Learned estimates of DFT results for real and hypothetical materials (not simulated directly)

Task: estimate the ML-r2SCAN meta-GGA result for Sr2SnIrO6 (I4/m).
Answer: mean electron mass 5 electron masses

Task: estimate the ML-r2SCAN+rVV10 result for Rb2CeYS4 (P2/m).
Answer: mean electron mass 0.8 electron masses